At the ML-r2SCAN level, GdRh3S2 (space group P6/mmm) shows a DOS at the Fermi level of 0.424 per eV per atom.

According to ML-r2SCAN, PdS4K5 (space group P4/mmm) has a DOS at the Fermi level of 0.345 per eV per atom.

At the ML-r2SCAN+rVV10 level, orthorhombic intermetallic Sr3Au4Bi4 (space group Immm) shows a DOS at the Fermi level of 0.256 per eV per atom.

At the ML-r2SCAN level, Mg2Sc3Ge (space group Pmm2) shows a DOS at the Fermi level of 0.696 per eV per atom.

At the ML-r2SCAN level, Cu3Pd9Pt8 (space group P63/mmc) shows a DOS at the Fermi level of 1.19 per eV per atom.

At the ML-r2SCAN level, Au2ZnIn (space group Pmmn) shows a DOS at the Fermi level of 0.277 per eV per atom.

According to ML-r2SCAN, tetragonal intermetallic BaAu2InGa (space group I-4m2) has a DOS at the Fermi level of 0.527 per eV per atom.

At the ML-r2SCAN level, monoclinic intermetallic Cr2Rh3Cu4 (space group C2/m) shows a DOS at the Fermi level of 0.673 per eV per atom.

At the ML-r2SCAN level, monoclinic intermetallic V3Cr2Ga6Pt3 (space group Pm) shows a DOS at the Fermi level of 0.401 per eV per atom.

According to ML-r2SCAN, Ba8Cr3N8 (space group C2/m) has a DOS at the Fermi level of 0.258 per eV per atom.

At the ML-r2SCAN level, tetragonal Y2GaCo5Ge7 (yttrium gallium cobalt germanide) (space group P4/mmm) shows a DOS at the Fermi level of 0.462 per eV per atom.

According to ML-r2SCAN, monoclinic Hf6PtSe2S3 (space group C2/m) has a DOS at the Fermi level of 0.370 per eV per atom.